ML-r2SCAN meta-GGA gives amorphous La20.4Al19.6O60 (remark: a learned potential made the glass) a static dielectric constant of 17. ML-HSE06 with spin–orbit coupling gives In0.75Al0.25As0.75Sb0.25/Al0.6875Ga0.3125Sb on GaSb(001) (remark: this method failed a lab check) a conduction band offset (second layer relative to the first layer) of 1.0 eV. ML-r²SCAN with HSE06 band edges predicts that the Ta2Co/InGaP2 (110) interface (remark: this method failed a lab check) has an n-type SBH of 0.8 eV. ML-r2SCAN meta-GGA gives La2Sc2In2O (C222) a K_0 of 64 GPa. ML-r2SCAN meta-GGA predicts that the (10-10) surface plane of trigonal TaAl4Fe2SiGe3 (P-31m, #162) has a work function of 4.4 eV. ML-r2SCAN meta-GGA predicts that rhombohedral Al7AgH21F3 (R-3m, #166) has a static k value of 7. ML-HSE06 hybrid DFT gives CrTc2C2 (P63/mmc) an estimated band gap of 0.0 eV. ML-r²SCAN+U gives rhombohedral Mn4CrF10 (R-3m, #166) (at 300 kelvin) a lattice thermal conductivity without isotope scattering of 3.2 W/mK. ML-r²SCAN+rVV10 predicts that sperrylite (platinum diarsenide) has a shear modulus of 102 GPa. ML-r²SCAN+rVV10 predicts that amorphous Si12.2Zr11.6Ta5.6B3.6O67 (remark: a learned potential made the glass) has a ΔE_form of -3.1 eV per atom. ML-r²SCAN+rVV10 with HSE06 band edges predicts that Na3P (0001) on top of Ta3I7 (001) has a valence band offset (film relative to the substrate) of 0.6 eV. ML-r²SCAN+rVV10 predicts that monoclinic CsIrAu2SeS6 (C2, #5) has an electron band mass of 0.9 m_0. ML-r²SCAN+rVV10 with HSE06 band edges predicts that Cu3Au(111) on ZnGa2O4(001) (spinel structure) has an n-type SBH of 1.3 eV. ML-HSE06 with spin–orbit coupling gives the interface of SiGe (Ge fraction 0.21875) with AlAs on InP(001) (remark: this method failed a lab check) a valence band offset (first layer relative to the second layer) of 0.6 eV. ML-r2SCAN meta-GGA predicts that the (011) surface plane of orthorhombic Ca3P4Sn4 (Immm, #71) has a work function of 3.8 eV. ML-r2SCAN meta-GGA predicts that calcium dissolved at low concentration in Au (gold) has a ΔH_sol (elemental solute reference) of -2.1 eV.